Estimates, from a fitted model

# ML-estimated lattice constant a [nm]; ML-estimated enthalpy of formation from the elements [eV atom⁻¹]; ML-estimated Debye θ [K]; ML-estimated highest phonon frequency [cm⁻¹]
MnSe3Cl (space group R-3m) is 0.750 -0.58 185 290
SbPd3 (space group P6_3/mmc) is 0.639 -0.48 213 200
LuSi2Pd5 (space group I4/mmm) is 0.766 -0.9 280 380
EuISe (space group P4/nmm) is 0.4836 -1.8 156 180
K2NaTiCl6 (space group Fm-3m) is 1.053 -2.1 236 320
Ge0.95Ti0.05Te (space group R3m) is 0.4677 -0.23 215 170
CeTiMn11 (space group I4/mmm) is 0.871 -0.12 382 350
SnTe2Cl12 (space group R-3c) is 1.222 -0.79 146 380
KSb(AsO4)2 (space group R-3) is 0.5659 -1.6 319 970
Sr2Co2S2OF2 (space group I4/mmm) is 0.3942 -2.3 305 510
Na0.99Fe0.48Ni0.52O2 (space group R-3m) is 0.3002 -1.7 507 600
Mn0.23Ni0.77ZrF6 (space group Fm-3m) is 0.894 -3.4 385 670
Pd1.776Te0.444Au1.08Sn0.7 (space group Pm-3m) is 0.4557 -0.35 181 180
Pt0.38Ag0.62 (space group Fm-3m) is 0.4115 -0.03 255 190
Sc0.44Si0.56Cl3.4 (space group Pm-3m) is 0.924 -1.8 208 550
LaY12 (space group I4/mmm) is 0.5228 -0.07 223 150